Machine-learning estimates, not calculations

formula; space group; case; functional; remark; result
alpha-aluminium oxide; R-3c; Fe-for-Al substitution next to a Sr-for-Al substitution; estimated HSE; shallow levels aren't counted; transition level above valence band (-2/-3) 7.86 eV
monoclinic hafnium dioxide; -; Si-for-O substitution next to a W-for-Hf substitution; estimated HSE; -; binding energy (positive if they attract) (Si_O(+2) + W_Hf(+2) → Si_O–W_Hf(+4)) 0.47 eV
3C-carborundum; -; V_Si-mediated Bi_Si diffusion, q = +2; surrogate HSE; -; migration barrier 7.4 eV
wurtzite gallium(III) nitride; P63mc; P-for-Ga substitution next to the Cu interstitial; ML-HSE; -; binding energy (positive if they attract) (P_Ga(+2) + Cu_i(+1) → P_Ga–Cu_i(+3)) -0.69 eV